Approximate values from a learned model for real and hypothetical materials.

ML-r2SCAN+rVV10 gives Br2Cl2GeK2 (I4/mmm, no. 139) a hole mass of 0.216 m_e. ML-r2SCAN with HSE06 band edges predicts that Zn on Li's site in Li7SbO6 (R3) (in the growth that favours it most) (remark: further charges may be stable) has a formation energy with Fermi level in mid gap of 0.58 eV. ML-r2SCAN, quasi-harmonic to first order gives UPaN2 (R-3m) a mean linear thermal expansion at 300 K by r2SCAN of 6.2 10⁻⁶/K. ML-r2SCAN+rVV10 with HSE06 band edges gives a Ti(0001) coating on Ta3N5(110) (pseudobrookite type) an electron barrier of 0.25 eV.